{"compound": "Ca4O3", "space_group": "P4/nmm", "method": "ML-r2SCAN", "estimated band gap [eV]": 0.00}
{"compound": "hafnium titanium aluminum oxide Hf₂Ti₄Al₆O₂₁", "space_group": "No. 4", "method": "ML-r²SCAN+rVV10", "estimated band gap [eV]": 3.42}
{"compound": "ilmenite-type KO₃Sb", "method": "ML-rev-vdW-DF2", "estimated band gap [eV]": 2.87}
{"compound": "ErHf3Zn4", "space_group": "Im-3m", "method": "ML-r2SCAN", "remark": "4f levels left out", "estimated band gap [eV]": 0.00}
{"compound": "Ta5Pt3", "space_group": "Cmmm", "method": "ML-r2SCAN", "estimated band gap [eV]": 0.00}
{"compound": "Mn3FeSi8Ni4", "space_group": "C2", "method": "ML-r2SCAN", "estimated band gap [eV]": 0.00}
{"compound": "intermetallic Cu₃In₃SnBi₂", "space_group": "No. 156", "method": "ML-r2SCAN", "estimated band gap [eV]": 0.00}
{"compound": "intermetallic Ti₅MoFe₄", "space_group": "No. 123", "method": "ML-r2SCAN", "estimated band gap [eV]": 0.00}
{"compound": "hafnium iron germanide Hf₂Fe₃Ge", "space_group": "No. 1", "method": "ML-r2SCAN", "estimated band gap [eV]": 0.00}
{"compound": "Rb2TcBr2Cl2F2", "space_group": "P-1", "method": "ML-r²SCAN+rVV10", "estimated band gap [eV]": 2.01}
{"compound": "intermetallic Th₄In₃Sn₉Pd₄", "space_group": "No. 107", "method": "ML-r2SCAN", "estimated band gap [eV]": 0.00}
{"compound": "tantalum germanide Ta₃Ge", "space_group": "No. 223", "method": "ML-r2SCAN", "estimated band gap [eV]": 0.00}
{"compound": "PdAu4Sn", "space_group": "Cm", "method": "ML-r2SCAN", "estimated band gap [eV]": 0.00}
{"compound": "GdNaO₈Te₂", "space_group": "No. 11", "method": "ML-r2SCAN", "estimated band gap [eV]": 2.39}
{"compound": "barium dysprosium chromium oxide BaDy₆Cr₂O₁₂", "space_group": "No. 1", "method": "ML-r²SCAN+rVV10", "remark": "4f levels left out", "estimated band gap [eV]": 1.04}
{"compound": "AgAu₆F₅H₃O₁₂Zn₃", "space_group": "No. 2", "method": "ML-r²SCAN+rVV10", "estimated band gap [eV]": 0.38}
{"compound": "barium niobium vanadium oxide Ba₂₄NbV₁₅O₆₄", "space_group": "No. 160", "method": "ML-r2SCAN", "estimated band gap [eV]": 4.01}
{"compound": "NiPdTe", "space_group": "Pnma", "method": "ML-r²SCAN+rVV10", "estimated band gap [eV]": 0.00}
{"compound": "O₂STa", "space_group": "No. 166", "method": "ML-r²SCAN+rVV10", "estimated band gap [eV]": 0.00}
{"compound": "tin thallium arsenide Sn₂TlAs₆", "space_group": "No. 191", "method": "ML-r2SCAN", "estimated band gap [eV]": 0.00}
{"compound": "sodium titanium silicide Na₄Ti₁₁Si₁₈", "space_group": "No. 139", "method": "ML-r²SCAN+rVV10", "estimated band gap [eV]": 0.00}
{"compound": "Ba8Mn2PtC8", "space_group": "C2/m", "method": "ML-r2SCAN", "estimated band gap [eV]": 0.00}
{"compound": "SbB3Se6", "space_group": "R3", "method": "ML-r²SCAN+rVV10", "estimated band gap [eV]": 1.68}
{"compound": "intermetallic Sr₂Ir₃Au", "space_group": "No. 69", "method": "ML-r2SCAN", "estimated band gap [eV]": 0.00}